crystal; symmetry; theory; (k_t²)_max [%]
monoclinic GeAsAl; P2₁, no. 4; ML-r2SCAN+rVV10 and r2SCAN; 0.06
Sc3Ag3TeSe3S2; P21; ML-r2SCAN+rVV10 and r2SCAN; 0.38
rhombohedral NaSr₃Be₃(BiO₃)₃F₄; R3m, no. 160; ML-DFT-r2SCAN; 1.67
orthorhombic AlCrMoO₆; Pna2₁, no. 33; ML-r2SCAN+U and HSE06; 0.60
rhombohedral FrGeCl₃; R3m, no. 160; ML-r2SCAN+rVV10 and r2SCAN; 12.75
orthorhombic BeZnO₂; Pna2₁, no. 33; ML-DFT-r2SCAN; 3.54
tetragonal Zr₂Nb₂CrInO₁₂; P4₂nm, no. 102; ML-r2SCAN+U and HSE06; 0.16
PH4BAsO4F; Cc; ML-r2SCAN+rVV10 and r2SCAN; 4.32
Y3ScO6; Cmc21; ML-DFT-r2SCAN; 0.52
MgCd2Te3; Imm2; ML-r2SCAN+rVV10 and r2SCAN; 0.30
orthorhombic Ga₃PrO₆; Cmc2₁, no. 36; ML-DFT-r2SCAN; 0.87
triclinic C₅H₈LiGeO₄; P1, no. 1; ML-r2SCAN+rVV10 and r2SCAN; 4.02
monoclinic InGa₂N₃; Cc, no. 9; ML-DFT-r2SCAN; 1.05
orthorhombic Mg₃BeO₄; Pmn2₁, no. 31; ML-DFT-r2SCAN; 15.18
rhombohedral Ag₃VO₃S; R3c, no. 161; ML-DFT-r2SCAN; 1.23
triclinic S₄N₂O₁₅; P1, no. 1; ML-r2SCAN+rVV10 and r2SCAN; 1.81
cubic Si₃P₄; P-43m, no. 215; ML-DFT-r2SCAN; 0.34
trigonal SnSeS; P3m1, no. 156; ML-r2SCAN+rVV10 and r2SCAN; 0.33
Th4Nb3VO18; Pc; ML-r2SCAN+U and HSE06; 1.39
tetragonal GaSnMoO₆; P4₂nm, no. 102; ML-r2SCAN+U and HSE06; 0.08
CaZn4S5; F-43m; ML-DFT-r2SCAN; 0.87
tetragonal Mn₃AlZnGa₃Se₈; P-4m2, no. 115; ML-r2SCAN+rVV10 and r2SCAN; 0.12
tetragonal CaMnGe₂O₆; P4₂mc, no. 105; ML-r2SCAN+U and HSE06; 0.66
tetragonal zinc aluminum telluride; I-4, no. 82; ML-DFT-r2SCAN; 0.10